Q: What does ML-r2SCAN+rVV10 give for the Li2Ga2TeS3 (111) surface [C2]?
A: The ionization potential (IP) is 5.85 eV.

Task: estimate the ML-r²SCAN result for the (100) surface of SrP2O6 [P-1].
Answer: ionization potential (IP) 7.83 eV